Properties predicted by machine learning for real and hypothetical materials (not calculations):

At the ML-r2SCAN with HSE06 band edges level, Hᵢ in calcium titanium oxide (CaTi₂O₅) (space group Pbam) (remark: further charges may be stable) shows an acceptor ionization energy (0/−1) of 4.04 eV.

According to ML-DFT (r2SCAN), yttrium oxide (YO) (space group P6₃/mmc) has a predicted bandgap energy of 0.00 eV.

At the ML-r2SCAN with HSE06 band edges level, WRh₃/diamond(110) (remark: this method failed a lab check) shows a barrier height ΦBn of 4.31 eV.

At the ML-r2SCAN with HSE06 band edges level, Sc₅Pb₃/β-Ga₂O₃(100) (remark: this method failed a lab check) shows a barrier height ΦBn of 0.00 eV.

At the ML-r2SCAN+rVV10 level, a (111̄)-oriented surface of lead tin tungsten sulfide (Pb₇Sn₈WS₁₆) (space group Fmm2) shows a surface energy of 0.38 J/m^2.

According to ML-DFT (r2SCAN), CaSeO₃ (space group Pnma) has a K0 of 67 GPa.

At the ML-BEEF-vdW, on RPBE's structures level, a (001)-oriented surface of terbium hafnium zirconium boride (TbHf₃ZrB₂) (space group I4/mmm) shows an OH adsorption energy (BEEF-vdW) of -2.16 eV.

According to ML-r2SCAN with HSE06's shift, a-La₀.₈Ti₀.₁Al₀.₁O₁.₅₅ (remark: a learned potential made the glass; this method failed a lab check) has a predicted optical band gap Eg from the Tauc plot of 4.77 eV.